Task: estimate the ML-DFT (r2SCAN) result for Al$_{5}$C$_{7}$Zr$_{4}$ in P6$_{3}$/mmc.
Answer: unscreened plasma frequency 3.2 eV

Task: estimate the ML-DFT (r2SCAN) result for AlCu$_{2}$LuNi$_{2}$ in Cmmm.
Answer: unscreened plasma frequency 5.3 eV

Task: estimate the ML-DFT (r2SCAN) result for Ga$_{2}$Ge$_{3}$MnRh$_{4}$ in P$\bar{4}$m2.
Answer: unscreened plasma frequency 3.1 eV

Task: estimate the ML-DFT (r2SCAN) result for C$_{4}$PSi$_{3}$ in P$\bar{4}$3m.
Answer: unscreened plasma frequency 4.3 eV

Task: estimate the ML-DFT (r2SCAN) result for In$_{3}$O$_{3}$Y in P3m1.
Answer: unscreened plasma frequency 3.6 eV

Task: estimate the ML-r²SCAN+rVV10 result for Ca$_{6}$S$_{4}$Se in Pmma.
Answer: unscreened plasma frequency 1.3 eV

Q: What does ML-DFT (r2SCAN) give for ordered Mg$_{0.5}$Zn$_{1.5}$Ni in Cmmm?
A: The unscreened plasma frequency is 5.9 eV.

Q: What does ML-DFT (r2SCAN) give for Al$_{4}$N$_{2}$Pt in Cmcm?
A: The unscreened plasma frequency is 4.1 eV.

Task: estimate the ML-DFT (r2SCAN) result for Al$_{2}$Au$_{3}$Cu$_{3}$GaMg$_{3}$ in F$\bar{4}$3m.
Answer: unscreened plasma frequency 7.2 eV

Q: What does ML-DFT (r2SCAN) give for RhTe$_{4}$Ti in C2/m?
A: The unscreened plasma frequency is 2.8 eV.

Q: What does ML-DFT (r2SCAN) give for Al$_{2}$Rh$_{2}$Zn in Pmmn?
A: The unscreened plasma frequency is 5.2 eV.

Task: estimate the ML-DFT (r2SCAN) result for CoLaSrY$_{2}$ in P4/mmm.
Answer: unscreened plasma frequency 2.6 eV

Task: estimate the ML-DFT (r2SCAN) result for BRu in P6$_{3}$/mmc.
Answer: unscreened plasma frequency 6.1 eV

Q: What does ML-DFT (r2SCAN) give for ordered Ba$_{0.8}$Sr$_{0.2}$In in P4/mmm?
A: The unscreened plasma frequency is 4.0 eV.

Task: estimate the ML-DFT (r2SCAN) result for CGd in Fm$\bar{3}$m.
Answer: unscreened plasma frequency 5.3 eV

Q: What does ML-DFT (r2SCAN) give for Ag$_{2}$CaIn$_{5}$ in Cmcm?
A: The unscreened plasma frequency is 4.6 eV.